Properties predicted by machine learning.

- Pm-3m MgPd(110) on Fm-3m CaS(100): ML-r2SCAN+rVV10 (remark: this method failed a lab check) work of separation 0.79 J/m²
- Ia-3 Sc2O3(100) on Pmn21 Cu2HgSiSe4(110): ML-r2SCAN+rVV10 (remark: this method failed a lab check) work of separation 0.84 J/m²
- monoclinic ZrTe3(001)/orthorhombic BeSiN2(010) junction: ML-r2SCAN+rVV10 (remark: this method failed a lab check) work of separation 0.39 J/m²
- Pmmn Cu3Sn(001) on R-3m Bi4Se3(0001): ML-r2SCAN+rVV10 (remark: this method failed a lab check) work of separation 0.62 J/m²
- cubic TiIr3(111)/hexagonal Ho(10-11) junction: ML-r2SCAN+rVV10 (remark: this method failed a lab check) work of separation 4.22 J/m²
- cubic SrCl2(111)/cubic IrP3(110) junction, coincidence cell 2: ML-r2SCAN+rVV10 (remark: this method failed a lab check) work of separation 0.49 J/m²
- hexagonal NbSe2(0001)/orthorhombic Rb2PtS2(001) junction: ML-r2SCAN+rVV10 (remark: this method failed a lab check) work of separation 0.66 J/m²
- cubic TiC(100)/brownmillerite Ca2Al2O5(010) junction: ML-r2SCAN+rVV10 (remark: this method failed a lab check) work of separation 1.29 J/m²